La$_{2}$AuGa$_{3}$ (Pmm2, No. 25) by ML-DFT (r2SCAN) → R at λ = 450 nm 44 %
KBiOCl$_{4}$ (C2/m, No. 12) by ML-r2SCAN+rVV10 → m*$_{DOS}$ (electrons) 3 m0
La2ZnPt3B4 (P-4m2) by ML-DFT (r2SCAN) → real part of the dielectric constant at a wavelength of 633 nm -1
Cu$_{3}$PSe$_{3}$Ge (Cm, No. 8) by ML-DFT (r2SCAN) → ⟨ω$_{ph}$⟩ 168 cm⁻¹
TlOs(PO4)2 (P-3) by ML-hybrid DFT (HSE06) → estimated E$_{g}$^dir 2.3 eV
mercuric thiocyanate (Hg(SCN)$_{2}$) (C2/m, No. 12) by ML-DFT (r2SCAN) → spacing of the two lowest CBs 1.3 eV
Sr$_{9}$CoIrRh (C2/m, No. 12) by ML-r2SCAN+rVV10 → resistivity–mean free path product along the worst axis 56 ×10⁻¹⁶ Ω m²
In$_{31}$TiS$_{32}$ (I4mm, No. 107) by ML-DFT (r2SCAN) → Young's modulus E 47 GPa
magnesium metatitanate (MgTiO$_{3}$) (R$\bar{3}$c, No. 167) by ML-r2SCAN shifted to the HSE06 gap → birefringence (λ = 589 nm) 0.05
CaSc$_{2}$TeO$_{6}$ (R$\bar{3}$, No. 148) by ML-hybrid DFT (HSE06) → estimated direct band gap with SOC 3.8 eV
KTlCdF$_{6}$ (P312, No. 149) by ML-r2SCAN shifted to the HSE06 gap → refractive index in the long-wavelength limit 1.48
YRh$_{6}$Ge$_{3}$Si (Cm, No. 8) by ML-DFT (r2SCAN) → longitudinal acoustic velocity 5.6 km s⁻¹
cubic TiN (100) grown on cubic Ta$_{3}$Al$_{2}$C (100) by ML-r2SCAN+rVV10 → shortest nearest-neighbor distance across the interface 1.9 Å
HfTlAgSnS4 (Cmcm) by ML-DFT (r2SCAN) → T$_{Debye}$ 215 K
Y$_{6}$Al$_{4}$Te$_{20}$C$_{5}$N$_{30}$ (P$\bar{1}$, No. 2) by ML-DFT (r2SCAN) → phonon contribution to the Helmholtz free energy (T = 1000 K) -264 meV/atom
Y$_{6}$Ta$_{2}$Mn$_{3}$Mo$_{4}$Pt$_{3}$ (R$\bar{3}$m, No. 166) by ML-DFT (r2SCAN) → net magnetization 0.00 μB/atom